Surrogate-model predictions

monoclinic HfO₂, Fe substituting for Hf paired with W substituting for Hf
functional: ML-hybrid DFT (HSE06)
binding energy E_b (Fe(Hf)′ + W(Hf)•• -> (Fe(Hf)-W(Hf))•, positive = bound): 0.53 eV

corundum (Al₂O₃), C substituting for O paired with interstitial O
functional: surrogate hybrid DFT (HSE06)
binding energy E_b (C(O)•• + Oᵢ× -> (C(O)-Oᵢ)••, positive = bound): 3.93 eV

GaN (gallium nitride), N vacancy paired with interstitial Ga
functional: ML-estimated hybrid DFT (HSE06)
binding energy E_b (Fermi energy at the conduction band edge, positive = bound): 3.41 eV